Surrogate-model predictions

- Hf(0001) on LaPO4(010) (monazite structure): estimated r2SCAN+rVV10 (remark: this method failed a lab check: a work of adhesion's change between two substrates) work of separation 1 J/m²
- film of Pm$\bar{3}$n V$_3$Si(111) on P4/nmm BaHI(001): estimated r2SCAN+rVV10 (remark: this method failed a lab check: work of separation) work of separation 0.6 J/m²
- film of Immm CsS(010) on R$\bar{3}$c NaNO$_3$(0001): estimated r2SCAN+rVV10 work of separation 0.5 J/m²
- Pt$_3$Sn(111) bonded to CoSi(001) (FeSi type): estimated r2SCAN+rVV10 (remark: this method has passed no lab check, and failed one on pairs that react) work of separation 3.3 J/m²
- P6/mmm ThIr5(0001) on P42/mnm IrO2(110): estimated r2SCAN+rVV10 work of separation 3.4 J/m²
- film of P6/mmm ThNi$_2$(0001) on P6$_3$/mmc Ti(0001): estimated r2SCAN+rVV10 work of separation 4.8 J/m²
- P42/mmc PtS(101) on R-3m SrZrN2(10-14): estimated r2SCAN+rVV10 work of separation 1.4 J/m²
- film of I4/mmm La$_2$O$_2$Te(103) on I4/mmm Tb$_2$O$_2$Te(103): estimated r2SCAN+rVV10 work of separation 1.5 J/m²
- RuAl(110) bonded to MgSiN$_2$(100) (β-NaFeO2 type): estimated r2SCAN+rVV10 (remark: this method failed its lab check) work of separation 2.2 J/m²
- P42/mnm FeGa3(101) on Fm-3m BaF2(110): estimated r2SCAN+rVV10 work of separation 0.7 J/m²
- film of Pnma HfSi(001) on R$\bar{3}$m RbErO$_2$(10$\bar{1}$4): estimated r2SCAN+rVV10 (remark: this method failed a lab check: work of separation) work of separation 1.4 J/m²
- Ru(0001) bonded to Si-terminated RuSi(111) (caesium chloride type): estimated r2SCAN+rVV10 (remark: this method has passed no lab check, and failed one on pairs that react) work of separation 4.6 J/m²
- P6/mmm TaB2(10-11) on P6/mmm YCu5(11-21): estimated r2SCAN+rVV10 work of separation 3.2 J/m²
- film of Pbcn W$_2$C(010) on P$\bar{1}$ Ca$_2$V$_2$O$_7$(100): estimated r2SCAN+rVV10 (remark: this method failed a lab check: work of separation) work of separation 2.9 J/m²
- film of Pm$\bar{3}$m Cu$_3$Au(100) on P6/mmm SrPd$_5$(10$\bar{1}$0): estimated r2SCAN+rVV10 work of separation 3.4 J/m²
- film of P6$_3$/mmc Pm(0001) on Pm$\bar{3}$m TbZn(110): estimated r2SCAN+rVV10 work of separation 2.4 J/m²
- film of Pm$\bar{3}$m CoGa(110) on Pna2$_1$ CdP$_2$(100): estimated r2SCAN+rVV10 (remark: this method failed a lab check: work of separation) work of separation 1.1 J/m²
- film of I4/m Ti$_5$Se$_4$(110) on Pmmn Cu$_3$Al(100): estimated r2SCAN+rVV10 work of separation 1.4 J/m²
- R-3m Bi(01-12) on P-4m2 HgCdTe2(100) [zincblende (110)]: estimated r2SCAN+rVV10 (remark: this method failed a lab check: work of separation) work of separation 0.4 J/m²
- Pnma Ni2Si(001) on R-3 ZnSnF6(01-12): estimated r2SCAN+rVV10 (remark: this method failed a lab check: work of separation) work of separation 0.7 J/m²
- film of P$\bar{3}$m1 Sb$_2$Te(0001) on P$\bar{4}$2$_1$c Pd$_4$S(001): estimated r2SCAN+rVV10 work of separation 2.2 J/m²
- Ir(111) bonded to MgO(110) (rock salt type): estimated r2SCAN+rVV10 (remark: this method failed a lab check: a work of adhesion's change between two substrates) work of separation 2.2 J/m²
- P63/mmc YSF(10-10) on Fm-3m CaSe(100): estimated r2SCAN+rVV10 work of separation 0.4 J/m²
- film of P4/mbm Nb$_3$B$_2$(111) on P6$_3$mc BeO(10$\bar{1}$0): estimated r2SCAN+rVV10 (remark: this method failed a lab check: work of separation) work of separation 2.2 J/m²